Machine-learning estimates, not calculations

With surrogate DFT-HSE06, we obtain for a defect pair of a P dopant on a Hf site and a Fe interstitial in ferroelectric orthorhombic HfO2 (remark: shallow levels aren't counted) an ε(3+/2+) − E_v of 2.69 eV.